| Compound | Symmetry | Method | Density [g/cm³] |
|---|---|---|---|
| SbNOF6 | P-1 | ML-r²SCAN+rVV10 | 3.7 |